Machine-learning estimates, not calculations

c-Si, As_Si-Cr_i pair by ML-estimated HSE06 -> binding energy for As_Si(+1) + Cr_i(+1) → As_Si–Cr_i(+2) -0.41 eV
wurtzite GaN (P63mc), La_Ga-Li_i pair by surrogate HSE06 -> binding energy at E_F = mid-gap 0.19 eV
3C-SiC, Te_Si-V_C pair by surrogate HSE06 -> binding energy (positive if they attract) (Fermi level at the conduction band's bottom) 2.85 eV
ZB GaAs, complex of Se at an As site and interstitial Cl by ML-HSE06 -> binding energy (positive if they attract) (Se_As(+1) + Cl_i(-1) → Se_As–Cl_i(0)) 0.6 eV
bulk hexagonal BN, Cr_i interstitial beside Sn at a B site by ML-estimated HSE06 -> binding energy (Fermi level at the valence band's top) -1.43 eV
monoclinic ZrO2 (P21/c), complex of K on the Zr site and an extra, interstitial Zr atom by ML-estimated HSE06 -> binding energy (positive if they attract) (K_Zr(-3) + Zr_i(+4) → K_Zr–Zr_i(+1)) 3.27 eV
Hf0.5Zr0.5O2 in hafnia's polar orthorhombic form, with Hf and Zr in alternate (001) planes, Y_Zr-O_i pair by estimated HSE06 -> binding energy (positive if they attract) (Y_Zr(-1) + O_i(+2) → Y_Zr–O_i(+1)) 0.69 eV
monoclinic HfO2, nearest-neighbour pair of substitutional La on the Hf site and interstitial F by ML-HSE06 -> association energy for La_Hf(0) + F_i(+1) → La_Hf–F_i(+1) 1.68 eV
β-Ga2O3, C atom at an interstitial site next to a Cl_i interstitial by surrogate HSE06 -> charge-conserving binding energy for C_i(+2) + Cl_i(+1) → C_i–Cl_i(+3) -0.23 eV
α-Al2O3, La_Al-Nb_Al pair by ML-HSE06 -> binding energy for E_F pinned at the valence band's top -0.59 eV
sinoite (Si2N2O), complex of Ti replacing a Si atom and a Mn_i interstitial by ML-predicted HSE06 -> binding energy evaluated at the valence band's top 0.41 eV
α-quartz SiO2, P on Si's site next to interstitial K by ML-predicted HSE06 -> binding energy (positive if they attract) (P_Si(-1) + K_i(-1) → P_Si–K_i(-2)) 0.51 eV
In0.5Ga0.5As, with In and Ga in alternate (001) planes (the real alloy is mostly random), Si in place of one In atom beside substitutional B on the Ga sublattice by ML-HSE06 -> charge-conserving binding energy for B_Ga(0) + Si_In(+1) → B_Ga–Si_In(+1) -0.13 eV
rutile TiO2, Ga atom occupying a Ti site paired with W in place of one Ti atom by ML-estimated HSE06 -> binding energy for Ga_Ti(-1) + W_Ti(0) → Ga_Ti–W_Ti(-1) 0.06 eV
rutile GeO2, extra, interstitial H atom next to a K interstitial by ML-predicted HSE06 -> complex binding energy with E_F at the conduction band's bottom 0.04 eV
bixbyite In2O3 (Ia-3), nearest-neighbor pair of Ti in place of one In atom and Si substituting for O by ML-HSE06 -> binding energy (positive if they attract) (Si_O(+2) + Ti_In(+1) → Si_O–Ti_In(+3)) 0.2 eV
aluminum nitride, C interstitial paired with a vanadium interstitial by estimated HSE -> binding energy for neutral pair from neutral constituents (energy released on pairing) 3.77 eV
zinc-blende InP, one F atom in place of a host P atom with C occupying one P site as its nearest neighbour by ML-HSE06 -> binding energy when E_F lies at the conduction band's bottom 0.24 eV
2H-MoS2 (P63/mmc), C_S-Y_Mo complex by ML-HSE06 -> binding energy when E_F lies at the conduction band's bottom -0.44 eV
hexagonal La2O3 (P-3m1), As at a La site paired with the La vacancy by ML-predicted HSE06 -> charge-neutral pair binding energy 3.07 eV
zinc-blende GaP (F-43m), N atom occupying a P site next to a Cr interstitial by ML-HSE06 -> binding energy (positive if they attract) (N_P(0) + Cr_i(+1) → N_P–Cr_i(+1)) 0.29 eV
InGaZnO4 (P2/m), Nb on Ga's site next to Si on Ga's site, an ordered alloy by ML-estimated HSE06 -> binding energy (positive if they attract) (Nb_Ga(+2) + Si_Ga(+1) → Nb_Ga–Si_Ga(+3)) -0.42 eV
zinc-blende SiGe (F-43m), P atom occupying a Si site paired with an extra, interstitial C atom, an ordered alloy by ML-estimated HSE06 -> reaction energy gain for P_Si(+1) + C_i(0) → P_Si–C_i(+1) 0.38 eV